# Predictions of a model fitted to DFT for possibly hypothetical materials (not calculations)

Compound & Symmetry & System & Functional & Remark & Result \\
\hline
K$_2$TiSi$_3$O$_9$ & P6$_3$/m, no. 176 & (0001)-oriented surface & ML-r2SCAN meta-GGA & - & surface formation energy 0.95 J m⁻² \\
VCoAu & P4/nmm, no. 129 & (102)-oriented surface & ML-r2SCAN meta-GGA & - & surface formation energy 1.80 J m⁻² \\
InAs & F$\bar{4}$3m, no. 216 & point defect Mo$_{In}$ & ML-r2SCAN with HSE06 band edges & further charges may be stable & (+1/0) defect level above the top of the valence band 0.28 eV \\
V$_3$Si/GaN(0001) contact & - & - & ML-r2SCAN meta-GGA & - & interfacial energy per unit area (γ$_{int}$) 1.02 J m⁻² \\
amorphous hafnium lanthanum tellurium oxide (Hf$_{0.62}$La$_{0.26}$Te$_{0.12}$O$_{1.87}$) & - & - & ML-r2SCAN+rVV10 & a learned potential made the glass & ΔE$_{form}$ -3.42 eV atom⁻¹ \\
Au(111) (Fm$\bar{3}$m) on SrTiO$_3$(100) (Pm$\bar{3}$m) & - & - & ML-r2SCAN+rVV10 & this method failed a lab check & work of separation W$_{sep}$ 0.86 J m⁻² \\
Tl$_2$Ca(CN$_2$)$_2$ & P$\bar{3}$m1, no. 164 & - & ML-HSE06 hybrid DFT & - & predicted bandgap 2.96 eV \\
SrRu$_2$In$_2$ & I4/mmm, no. 139 & point defect V$_{In}^{0}$, In-rich regime & ML-r2SCAN meta-GGA & - & E$_{form}$ 2.27 eV \\